Estimated by a model fitted to DFT

1. PbWO4(001) with a Re(0001) overlayer: ML-predicted r2SCAN+rVV10 (remark: this method failed a lab check: a work of adhesion's change between two substrates) work of separation 1 J/m²
2. RbAlF4(100) on a CaCrO4(110) substrate: ML-predicted r2SCAN+rVV10 work of separation 0.6 J/m²
3. TaRu(101) on a PtCoO2(01-12) substrate: ML-predicted r2SCAN+rVV10 work of separation 3.7 J/m²
4. TaN(10-10) [P-6m2] on a Nb5Si3(100) substrate: ML-predicted r2SCAN+rVV10 work of separation 2.6 J/m²